| formula | symmetry | system | method | remark | result |
|---|---|---|---|---|---|
| GaBiO3 | P63/mmc | - | ML-HSE06 | - | predicted energy gap 2.9 eV |
| Be2Co8Si11 | I-43m | - | ML-r2SCAN | without LO-TO splitting | highest-frequency Γ mode without LO–TO splitting 545 cm^-1 |
| In3AlAs4 | P-43m | substitutional Mg impurity at the In site (Mg_{In}) | ML-r2SCAN+rVV10 with HSE06 band edges | further charges may be stable | acceptor ionization energy (−1/0) 0.0 eV |
| LaYB6O12 | P21/c | (012) face, from the bulk band edges | ML-r2SCAN | - | ionization potential 7.4 eV |
| I4mm BaSrTi2O6(100) [perovskite (110)] on a P21/m TiS3(10-1) substrate, coincidence cell 2 | - | - | ML-r2SCAN+rVV10 | this method failed a lab check | W_sep 0.6 J m⁻² |
| Y3Os electrode on a-HfO2 | - | - | ML-r2SCAN | a learned potential made the glass | work per unit area to separate the interface without relaxation 3.3 J m⁻² |
| BaPb2Cl6 | I4/mmm | - | ML-HSE06 | - | electronic part of the relative permittivity (εel) 3.9 |
| AgC4P2H4Cl2 | Cmmm | - | ML-HSE06 | - | electronic part of the relative permittivity (εel) 3.7 |
| SrZnTi2N4 | P213 | (110) face, from the bulk band edges | ML-HSE06 | - | ionization potential 4.7 eV |
| Li16Ta15NbO48 | Cm | - | ML-r2SCAN0 | - | formation energy per atom -2.9 eV/atom |
| Mo(110) on V-ended V3Si(111) (A15 structure) | - | - | ML-r2SCAN+rVV10 | this method failed a lab check | W_sep 4.6 J m⁻² |
| In0.25Ga0.75As/Si0.4375Ge0.5625 on GaAs(001) | - | - | ML-HSE06 with spin–orbit coupling | this method failed a lab check | ΔEc (Si0.4375Ge0.5625 relative to In0.25Ga0.75As) 0.1 eV |